# Neural-network predictions for known or invented materials (not first-principles results)

With ML-r2SCAN shifted to the HSE06 gap, we obtain for monoclinic CuGe2O6Sr in C2/c, no. 15 an Abbe's number of 40.3.